Every entry in this file is a machine-learned estimate of what the listed functional would return, not a calculated or measured result. Some random noise has been added.

For the impurity-modified work of separation for the interface between Au(111) and rock salt-type TiN(110) containing fluorine at a dose of 1.1e15 cm^-2 (remark: not checked against measurements), the ML-estimated DFT-r2SCAN value is about 0.07 J m⁻².
With ML-estimated DFT-HSE06, the E<sub>b</sub> for neutral pair from neutral constituents (positive if bound) for the chromium–tungsten complex (Cr<sub>i</sub>–W<sub>i</sub>) in Ge is 1.74 eV.
Based on ML-estimated DFT-HSE06, the interstitial trapping energy for the chlorine interstitial trapped by the SeV complex in diamond cubic elemental silicon (Fd-3m, cubic) (remark: all defects neutral) is estimated at about 3.8 eV.
Here the binding energy (positive if they attract) (between neutral defects) for a nearest-neighbor Te_P–Ni_i pair in 3C-gallium monophosphide is given by ML-estimated DFT-HSE06 as about 0.0 eV.
Next is an overlayer of NiAl(110) on anti-rutile-type Ti₂N(110) with aluminum at 1/4 monolayer coverage at the buried interface (remark: this method has passed no lab check, and failed one on pairs that react), where ML-estimated r²SCAN+rVV10 puts the relaxed separation energy per unit area at about 2.8 J m⁻².
ML-estimated DFT-HSE06 predicts the binding energy (neutral defects, positive = bound) for a substitutional Ru impurity neighboring a substitutional Cu impurity in germanium to be about 0.38 eV.
This section concerns a layer of Zr(0001) on a substrate of A-type sesquioxide-type La₂O₃(0001) with carbon at 2/3 monolayer coverage sandwiched between them (remark: not checked against measurements), whose relaxed interfacial work of separation in ML-estimated DFT-r2SCAN is 1.5 J m⁻².
Here the binding energy of the complex (neutral defects, positive if bound) for a B_i-Mo_i pair in Si is given by ML-estimated DFT-HSE06 as 2.0 eV.
The energy of segregation (dopant at the optimal interface site minus dopant in the semiconductor) obtained with ML-estimated DFT-r2SCAN for an interstitial platinum atom at the plane of contact between RhGa (relaxed from COD 1540930) and Si(111) (remark: an idealized interface) is about -2.07 eV.
For an extra zinc atom between lattice sites in the interfacial region of TaYO₄/Si(001) (remark: an idealized interface; a learned potential made the glass), the interfacial segregation energy at the ML-estimated DFT-r2SCAN level of theory is -1.3 eV.
For a complex of hafnium at an interstitial site and bromine at the phosphorus position (Hf_{i}–Br_{P}) in GaP (gallium phosphide), the association energy (positive means attraction) for neutral defects at the ML-estimated DFT-HSE06 level of theory is 0.3 eV.
